All results below come from a machine-learned surrogate that estimates what the named method would give; none is a calculation or measurement. Some random noise has been added.

For substitutional B on the Ge site at the interface between CaSi and Ge(110) (remark: an idealized interface), the interfacial dopant segregation energy expected from ML-estimated r2SCAN is -0.51 eV.
Modelling P on the S sublattice and the Sc interstitial side by side in ZnS (F-43m) with ML-estimated HSE06, one finds that the binding energy (energy released when two neutral defects form a neutral pair) is 4.34 eV.
For the 1NN complex of Se occupying one S site with a single Ge atom replacing Mo in monolayer MoS2, the neutral-state binding energy expected from ML-estimated HSE06 is 0.05 eV.
Here the interfacial work of separation (both surfaces relaxed, impurity retained by the one that binds it more strongly) for the TiN(001)-on-Y2O3(110) (bixbyite structure) interface carrying an amount of Zr equivalent to 1/3 ML (remark: not checked against measurements) is given by ML-estimated r2SCAN as 1.7 J/m2.
Within the ML-estimated r2SCAN+rVV10 approximation, the relaxed work of separation (cost per unit area of detaching the film, with the impurity on the more favourable face) for the Ru(0001)/rhombohedral perovskite-type LaAlO3(10-14) junction incorporating 6.6 atoms of O per square nanometre (remark: this method failed a lab check: a work of adhesion's change between two substrates) takes the value about 1.38 J/m2.
The ML-estimated HSE06 neutral binding energy (referenced to the two isolated neutral defects, positive if pairing is favoured) for a single F atom replacing O directly beside the O interstitial in hexagonal La2O3 is 3.4 eV.
The ML-estimated r2SCAN+rVV10 number for the relaxed interfacial work of separation of CuAu(101) in contact with FeB-type TiSi(210) across an interface containing 3.4e14 atoms/cm² of F (remark: this method has passed no lab check, and failed one on pairs that react) is 1.4 J/m2.
For reference, the ML-estimated r2SCAN work of separation (relaxed, with the impurity staying on whichever surface gives the lower energy) for the TiAl(101)/baddeleyite-type HfO2(111) stack with S at a dose of 7.2e14 cm^-2 between the layers (remark: not checked against measurements) is about 0.3 J/m2.
At the ML-estimated HSE06 level, the pair binding energy (neutral charge states, negative if unbound) for a pair of adjacent defects in silicon comprising a single In atom replacing Si and substitutional Ga is 0.7 eV.
Within the ML-estimated HSE06 approximation, the total vacancy-dopant binding energy for the dopant-decorated vacancy Be3V in Ge (remark: all defects neutral) takes the value 1.6 eV.
ML-estimated r2SCAN puts the work of separation after relaxation for the Ag(001)/ζ-Fe2N-type W2C(111) stack with Mg at 9.2 atoms per nm² between the layers (remark: not checked against measurements) at 2.1 J/m².
Next is Ge containing a single H interstitial attached to a vacant site bordered by two Si in substitutional positions, where ML-estimated HSE06 puts the interstitial binding energy (relative to the existing neutral cluster and a distant neutral interstitial, positive if bound) at 2.6 eV.
The short answer is that the ML-estimated HSE06 neutral-pair binding energy (positive when the pair is more stable than its separate neutral parts) for Pd on the Ga sublattice paired with Sb on the Ga sublattice at nearest-neighbour distance in zinc-blende GaAs is about 1.0 eV.
Result for the 1NN complex of Au at an interstitial site with the C interstitial in InGaAs2 (P-4m2), ML-estimated HSE06 level, pair binding energy (neutral charge states, negative if unbound): about 1.2 eV.
The ML-estimated HSE06 prediction for the interstitial trapping energy (energy before capture minus energy after, neutral charge states throughout) of an extra Fe atom between lattice sites trapped by a single Be3V defect in silicon is 2.26 eV.
The short answer is that the ML-estimated HSE06 neutral-pair binding energy for a single Se atom replacing O and a vacant O site in adjacent positions in the α-quartz SiO2 lattice is 0.34 eV.
